ML estimates for known or invented materials:

Q: What does ML-r2SCAN+rVV10 give for the ScPS₄ homobilayer (remark: this method failed a lab check)?
A: The separation energy per unit area is 0.23 J m⁻².